# Output of a DFT surrogate for real and hypothetical materials (not calculations)

According to ML-r²SCAN, amorphous Zr67Si24B9 (remark: a learned potential made the glass) has an energy of formation ΔE_f of -0.44 eV per atom.
At the ML-r2SCAN+rVV10 level, amorphous Ge33As18Se16Si33 (remark: a learned potential made the glass) shows an energy of formation ΔE_f of 0.03 eV per atom.
According to ML-r2SCAN+rVV10, amorphous Si0.45Al0.26B0.18Hf0.11OxNy (N/(N+O) = 0.47) (remark: a learned potential made the glass) has an energy of formation ΔE_f of -2.10 eV per atom.
At the ML-r2SCAN+rVV10 level, amorphous HfO2-SiO2-Al2O3 (36.3 mol% SiO2 and 17 mol% Al2O3, balance HfO2) (remark: a learned potential made the glass) shows an energy of formation ΔE_f of -3.32 eV per atom.
At the ML-r2SCAN+rVV10 level, amorphous Al2O3-TiO2-B2O3-SiO2 (15.7 mol% TiO2, 10.4 mol% SiO2 and 7.8 mol% B2O3, balance Al2O3) (remark: a learned potential made the glass) shows an energy of formation ΔE_f of -3.15 eV per atom.
At the ML-r2SCAN+rVV10 level, amorphous Si38Ta31Y16Zr15 oxide (remark: a learned potential made the glass) shows an energy of formation ΔE_f of -3.21 eV per atom.
At the ML-r2SCAN+rVV10 level, amorphous WO3-Bi2O3-TeO2 (26.6 mol% Bi2O3 and 8.9 mol% TeO2, balance WO3) (remark: a learned potential made the glass) shows an energy of formation ΔE_f of -1.93 eV per atom.
At the ML-r2SCAN+rVV10 level, amorphous Hf47Ta43C10 oxide (remark: a learned potential made the glass) shows an energy of formation ΔE_f of -3.26 eV per atom.
At the ML-r2SCAN+rVV10 level, amorphous P2O5-doped In2O3 (13 mol% P2O5) (remark: a learned potential made the glass) shows an energy of formation ΔE_f of -1.93 eV per atom.
According to ML-r2SCAN+rVV10, amorphous Hf74La15Al11 oxide (remark: a learned potential made the glass) has an energy of formation ΔE_f of -3.71 eV per atom.
At the ML-r2SCAN+rVV10 level, amorphous Si26In21Ti32Se21 (remark: a learned potential made the glass) shows an energy of formation ΔE_f of -0.44 eV per atom.
At the ML-r2SCAN+rVV10 level, amorphous In2O3-CaO-ZrO2 (34.1 mol% ZrO2 and 22 mol% In2O3, balance CaO) (remark: a learned potential made the glass) shows an energy of formation ΔE_f of -2.84 eV per atom.
According to ML-r2SCAN+rVV10, amorphous Al2O3-doped ZnO (19 mol% Al2O3) (remark: a learned potential made the glass) has an energy of formation ΔE_f of -2.16 eV per atom.
According to ML-r2SCAN+rVV10, amorphous Al2O3-SiO2-HfO2-Nb2O5 (18.3 mol% SiO2, 15 mol% HfO2 and 2.5 mol% Nb2O5, balance Al2O3) (remark: a learned potential made the glass) has an energy of formation ΔE_f of -3.23 eV per atom.
According to ML-r2SCAN+rVV10, amorphous Nb2O5-B2O3-GeO2-Ta2O5 (23 mol% GeO2, 17.7 mol% B2O3 and 4.4 mol% Ta2O5, balance Nb2O5) (remark: a learned potential made the glass) has an energy of formation ΔE_f of -2.65 eV per atom.
At the ML-r2SCAN+rVV10 level, amorphous La69Nb25Ti6 oxide (remark: a learned potential made the glass) shows an energy of formation ΔE_f of -3.53 eV per atom.